Within ML-r²SCAN+rVV10, amorphous Sb85Sc8Al7 oxide (remark: a learned potential made the glass) is found to have a Young's modulus (Y) of 85 GPa.

amorphous In2O3-TiO2-GeO2 (31.6 mol% In2O3 and 28.9 mol% GeO2, balance TiO2) was studied in ML-r²SCAN+rVV10 (remark: a learned potential made the glass), where its Young's modulus (Y) equals 103 GPa.

amorphous In2O3-MgO-GeO2-ZnO (32.4 mol% MgO, 15.5 mol% GeO2 and 11.3 mol% ZnO, balance In2O3) was studied in ML-r²SCAN+rVV10 (remark: a learned potential made the glass), where its Young's modulus (Y) equals 108 GPa.

amorphous Sb30As70 was studied in ML-r²SCAN+rVV10 (remark: a learned potential made the glass), where its Young's modulus (Y) equals 31.5 GPa.

amorphous Ag27S4Se69 was studied in ML-r²SCAN+rVV10 (remark: a learned potential made the glass), where its Young's modulus (Y) equals 26.8 GPa.

Within ML-r²SCAN+rVV10, amorphous Al0.74Zr0.26OxNy (N/(N+O) = 0.11) (remark: a learned potential made the glass) is found to have a Young's modulus (Y) of 156 GPa.

amorphous GeO2-SiO2-Y2O3-B2O3 (42.6 mol% SiO2, 7.1 mol% Y2O3 and 2.2 mol% B2O3, balance GeO2) was studied in ML-r²SCAN+rVV10 (remark: a learned potential made the glass), where its Young's modulus (Y) equals 60 GPa.

Within ML-r²SCAN+rVV10, amorphous Bi2O3-Li2O (39 mol% Li2O, balance Bi2O3) (remark: a learned potential made the glass) is found to have a Young's modulus (Y) of 44.9 GPa.